Machine-learning estimates, not calculations

crystal; theory; remark; result
TiAl3(101) deposited on Nb3Si2(111); ML-estimated r²SCAN+rVV10; -; ideal work of separation (W_sep) 3.8 J/m²
P42/mnm IrO2(100) on Cmcm TaB(001); ML-estimated r²SCAN+rVV10; -; ideal work of separation (W_sep) 5 J/m²
Cd(10-10) deposited on InN(11-20); ML-estimated r²SCAN+rVV10; this method failed a lab check: work of separation; ideal work of separation (W_sep) 1.6 J/m²
PrCd(110) deposited on MgAl2O4(110); ML-estimated r²SCAN+rVV10; this method failed a lab check: work of separation; ideal work of separation (W_sep) 1.6 J/m²
HoMg(110) deposited on TiSi2(021) [Cmcm]; ML-estimated r²SCAN+rVV10; -; ideal work of separation (W_sep) 2.7 J/m²
Au(111) deposited on ZnF2(101); ML-estimated r²SCAN+rVV10; this method failed a lab check: work of separation; ideal work of separation (W_sep) 0.5 J/m²
Pt2Ge3(201) deposited on PrH2(111); ML-estimated r²SCAN+rVV10; -; ideal work of separation (W_sep) 2 J/m²
Pd(001) on PbO(001) (litharge structure); ML-estimated r²SCAN+rVV10; this method failed a lab check: a work of adhesion's change between two substrates; separation work 1.4 J/m²
HfB12(100) deposited on NiSi3P4(100); ML-estimated r²SCAN+rVV10; this method failed a lab check: work of separation; ideal work of separation (W_sep) 2.5 J/m²
CoGe(100) deposited on MoP(0001); ML-estimated r²SCAN+rVV10; -; ideal work of separation (W_sep) 4 J/m²
Sc(0001) on TiSi2(010) (C49 structure); ML-estimated r²SCAN+rVV10; this method has passed no lab check, and failed one on pairs that react; separation work 3.3 J/m²
Mo3B2(100) deposited on PrScO3(001); ML-estimated r²SCAN+rVV10; this method failed a lab check: work of separation; ideal work of separation (W_sep) 2.4 J/m²